ML-r2SCAN meta-GGA predicts that amorphous Ta37Mg34Si19Y10 oxide (remark: a learned potential made the glass) has an energy of formation (E_form) of -3.04 eV atom⁻¹.
ML-r2SCAN+rVV10 with HSE06 band edges gives P-4m2 AlGaAs2(100) [zincblende (110)] on I-42d CuGaS2(101), fit 2 a valence band offset Ev(AlGaAs2) − Ev(CuGaS2) of 0.38 eV.
ML-r2SCAN meta-GGA predicts that Pb in Ru at 850 K has a grain boundary segregation free energy of -0.99 eV.
ML-RPBE gives the (110) surface of MgNiRhIn (F-43m, No. 216) an energy of oxygen adsorption with the revised Perdew–Burke–Ernzerhof (RPBE) functional of -0.03 eV.
ML-RPBE gives the (11-20) surface of Ca6Mn6In12Sn13 (P63) an energy of hydrogen adsorption with the revised Perdew–Burke–Ernzerhof (RPBE) functional of -0.18 eV.
ML-HSE06 hybrid DFT gives Mo_V in LaVO4 (I4_1/amd, No. 141) (remark: further charges may be stable) a (+/0) defect level above the top of the valence band of 3.75 eV.
ML-r2SCAN+rVV10 with HSE06 band edges predicts that fluorite-type NiSi2(111) on top of cubic ZnSe(110) (remark: this method failed a lab check) has an Ec − EF at the interface of 0.91 eV.
ML-r2SCAN meta-GGA gives ScIn3O6 (Ia-3, No. 206) a shear modulus μ of 68 GPa.
ML-r2SCAN meta-GGA predicts that AcP4H4Ir3 (P-1, No. 2) has an effective hole mass of 0.74 m0.
ML-r2SCAN meta-GGA predicts that crystalline OsScN2 on HfO2, interfacial oxygen 7 nm⁻² (remark: a learned potential made the glass; this method failed a lab check) has an EWF of 4.83 eV.
ML-r2SCAN meta-GGA gives Mg4In2O6(O2) (P1) an E_form of -2.27 eV atom⁻¹.
ML-r2SCAN+U+rVV10 gives a neutral O vacancy in InMoO4 (C2/c) (O-rich) an E_f of 4.03 eV.